Predictions of a model fitted to DFT

[ML-r2SCAN meta-GGA] Y12AlGaS10 (P-3): elastic stiffness C13 = 54 GPa
[ML-r2SCAN meta-GGA] Cu3Mo2O9 (P-1): E = 61 GPa
[ML-r2SCAN+rVV10] C12H8N2O9Ti2VZn2 (P-1): paramagnetic Curie–Weiss temperature = -6 K
[ML-r2SCAN + spin-orbit coupling] C14H14I2O2Mo (P-1): conduction-band spin-splitting coefficient α = 0.0000 eV Å
[ML-r2SCAN+rVV10 and r2SCAN] ZnN2S2 (C2): sum of IR intensities = 925 km/mol
[ML-r2SCAN meta-GGA] Pd2Ga3Bi4 (C2/m): R(650 nm) = 67.2 %
[ML-r2SCAN meta-GGA] CoNi3Ir2 (Fddd): interband imaginary permittivity ε″ at 1.5 eV = 47.5
[ML-r2SCAN meta-GGA] Ti2SiOs (Cmmm): ⟨ε2^inter⟩ (800–2500 nm) = 32.1